Learned estimates of DFT results for known or invented materials (not simulated directly).

When a trigonal MgCl2(0001)/orthorhombic V2B3(111) stack is calculated with ML-r2SCAN+rVV10 (remark: this method failed a lab check), the ideal work of separation (W_sep) is 0.31 J m-2.
When the CdSe–InxAl1−xSb (x = 0.1875) heterointerface on a (001) In0.375Al0.625Sb substrate is calculated with ML-HSE06 + SOC (remark: this method failed a lab check), the valence-band offset (CdSe minus In0.1875Al0.8125Sb) is -1.02 eV.
When CNS2F5 in P2/m, monoclinic is calculated with ML-r2SCAN+rVV10, the bulk modulus is 11.6 GPa.
When a (102)-oriented Ca4Al4Co7Si8Pt surface in P-421m, tetragonal is calculated with ML-r2SCAN, the vacuum work function is 3.97 eV.
We ran ML-r2SCAN on a TiPt3/AlN(000-1) stack and found that its specific interface energy γi is 1.78 J m-2.
We ran ML-r2SCAN+rVV10 with HSE06 band edges on tetragonal PdHg(111) deposited on cubic YN(100) (remark: this method failed a lab check) and found that its Schottky barrier height for electrons is 0.04 eV.
When Hf2La in I4/mmm, tetragonal is calculated with ML-PBEsol + SOC, the electron-phonon resistivity at 300 K is 53 uOhm cm.
When V3MoRu2 in P321, trigonal is calculated with ML-r2SCAN, the electron-phonon resistivity at 300 K is 28.1 uOhm cm.
We ran ML-r2SCAN+rVV10 on RuAl(110) on top of LiCl(110) (remark: this method failed a lab check) and found that its separation work is 0.62 J m-2.
When amorphous In57Zn28Ga15 oxide is calculated with ML-r2SCAN (remark: a learned potential made the glass), the εs is 14.8.
We ran ML-r2SCAN on Au2Zr6N9 in C2/m, monoclinic and found that its formation energy from the elements is -1.30 eV atom⁻¹.
When NbVO4 in Cmm2, orthorhombic is calculated with ML-r2SCAN+U and HSE06, the ε(0) is 43.7.
When Ca3Al11In3B2 in I4/mcm, tetragonal is calculated with ML-r2SCAN, the bare plasma frequency ωpl is 3.52 eV.
We ran ML-r2SCAN+rVV10 with HSE06 band edges on Cm ScAl3N4(010) [wurtzite (11-20)] on Imma Zn2SnO4(010) [spinel (110)], fit 2 and found that its valence-band offset (ScAl3N4 minus Zn2SnO4) is 0.52 eV.
When Tc3Pd/a-HfO2 is calculated with ML-r2SCAN (remark: a learned potential made the glass; this method failed a lab check), the Φm,eff is 4.26 eV.
We ran ML-r2SCAN+rVV10 with HSE06 band edges on the Vac_P defect in Mg8SnGe7As8P8 in I212121, orthorhombic (remark: further charges may be stable) and found that its (0/−1) charge transition level above the VBM is 0.85 eV.
We ran ML-r2SCAN on CdGa2S4 (cadmium thiogallate) in I-4, tetragonal (remark: without LO-TO splitting) and found that its highest Γ-point phonon frequency is 363 1/cm.
When LiAl5O2N4 in P2/m, monoclinic is calculated with ML-PBE0, the ε(0) is 8.4.
When the Vac_P defect in ordered Ga0.5Al0.5P in R3m, rhombohedral is calculated with ML-r2SCAN with HSE06 band edges (remark: further charges may be stable), the (0/−1) charge transition level above the VBM is 1.39 eV.
We ran ML-HSE06 on Ba2TaSbO6 in R3, rhombohedral and found that its estimated electronic band gap is 3.46 eV.
We ran ML-r2SCAN on Pd6In in P4/nmm, tetragonal and found that its estimated electronic band gap is 0.00 eV.
When BaMg4SnGe3Ir3 in C222, orthorhombic is calculated with ML-r2SCAN, the bare plasma frequency ωpl is 3.60 eV.
When the O_F defect in rhombohedral samarium oxyfluoride is calculated with ML-HSE06 (remark: further charges may be stable; 4f levels left out), the (0/−1) charge transition level above the VBM is 0.99 eV.
When a (01-1)-oriented Ti6Ni2Sn4B4Au3 surface in P-1, triclinic is calculated with ML-r2SCAN+rVV10, the γ_surf is 1.61 J m-2.
We ran ML-PBEsol on a (301)-oriented Ge8Sn surface in I4/mmm, tetragonal and found that its vacuum work function is 4.57 eV.
We ran ML-r2SCAN on AlCl3 (aluminum chloride) in C2/m, monoclinic and found that its optical dielectric constant calculated with r2SCAN is 2.95.
When Re2Os4O3F24 in C2/m, monoclinic is calculated with ML-r2SCAN+U+rVV10, the bulk modulus is 26.9 GPa.
When bcc Ta(100) deposited on cubic RbI(100) is calculated with ML-r2SCAN+rVV10 with HSE06 band edges (remark: this method failed a lab check), the Schottky barrier height for electrons is 0.66 eV.
We ran ML-r2SCAN+rVV10 on 1L-GaS/Pd(111) and found that its rigid work of separation is 1.16 J m-2.
We ran ML-r2SCAN+rVV10 on amorphous Si75Mg19Ca6 oxynitride with 23% N (remark: a learned potential made the glass) and found that its Young's modulus of elasticity is 107 GPa.
When ScTiSi4 in Immm, orthorhombic is calculated with ML-r2SCAN, the electron-phonon resistivity at 300 K is 16.9 uOhm cm.
We ran ML-r2SCAN+rVV10 on Ra6NiSb2 in F-43m, cubic and found that its formation energy from the elements is -0.53 eV atom⁻¹.